Predictions of a model fitted to DFT (not calculations)

According to ML-r²SCAN, the CaLaRhAu (001) surface (Amm2, #38) has an energy of oxygen adsorption with the regularized-restored SCAN (r²SCAN) functional of -1.48 eV.

At the ML-RPBE level, the YCo9Si2 (110) surface (I41/amd, #141) shows a RPBE adsorption energy of H of -0.68 eV.

At the ML-BEEF-vdW, on RPBE's structures level, the SrNi3Si2 (0001) surface (P63/mmc, #194) shows a ΔE_CO* (BEEF-vdW) of -1.27 eV.

At the ML model of the study of adsorption in HSE06+D4 (starting from r2SCAN's structures) level, the Hf2Rh3Ge (01-12) surface (R-3m, #166) shows a ΔE_ads of H (HSE06-D4) of -1.01 eV.

According to an ML model of the study of adsorption in HSE06 (starting from r2SCAN's structures), the La2ZnCrO6 (021) surface (P-1, #2) has a CO adsorption energy (HSE06) of -0.56 eV.

According to an ML model of the study of adsorption in HSE06 (starting from r2SCAN's structures), the Ni2Ga2Si (0001) surface (P-3m1, #164) has a S adsorption energy (HSE06) of -0.87 eV.

At the ML model of the study of adsorption in HSE06 (starting from r2SCAN's structures) level, the (001) surface of Mg6MnBeCu4 (P2/m) shows a CO adsorption energy (HSE06) of -0.62 eV.

At the ML-r²SCAN level, the dolomite-type CaSn(BO3)2 (10-14) surface shows an energy of fluorine adsorption with the regularized-restored SCAN (r²SCAN) functional of 1.03 eV.